FeO4PZn [C2/m]
functional: ML-r2SCAN+U
m_e* (DOS): 0.7 m_0

zinc monoarsenide (ZnAs) [Pbca]
functional: ML-r2SCAN
m_e* (DOS): 0.5 m_0

AgCu2O7P2 [C2/c]
functional: ML-r2SCAN
m_e* (DOS): 15 m_0

Ni2O8Pd3 [C2/m]
functional: ML-r2SCAN+U
m_e* (DOS): 3 m_0

K2Sc2Se6Ti [C2/m]
functional: ML-r2SCAN+rVV10
m_e* (DOS): 4 m_0

In2S5Sr4 [R-3m]
functional: ML-r2SCAN+rVV10
m_e* (DOS): 1.1 m_0

AsO9SbV2 [Cc]
functional: ML-r2SCAN
m_e* (DOS): 5 m_0

P4Sn2Sr3 [C2/c]
functional: ML-r2SCAN+rVV10
m_e* (DOS): 0.8 m_0

Ba3Hg3InS8Tl [Pm]
functional: ML-r2SCAN+rVV10
m_e* (DOS): 0.7 m_0

K2Ni3Te4 [Pbam]
functional: ML-r2SCAN
m_e* (DOS): 1.6 m_0

Cl2Eu2F4KRb [Cc]
functional: ML-r2SCAN+rVV10
m_e* (DOS): 0.4 m_0

Li2Te3Th [C2/m]
functional: ML-r2SCAN+rVV10
m_e* (DOS): 0.8 m_0

Ba2MnTiO6 [R-3m]
functional: ML-r2SCAN+U
m_e* (DOS): 11 m_0

Cd2F3H [Cmcm]
functional: ML-r2SCAN
m_e* (DOS): 0.4 m_0

SnSF2 [P21/m]
functional: ML-r2SCAN+rVV10
m_e* (DOS): 0.6 m_0

AuCuNa4P2 [C2/m]
functional: ML-r2SCAN
m_e* (DOS): 0.5 m_0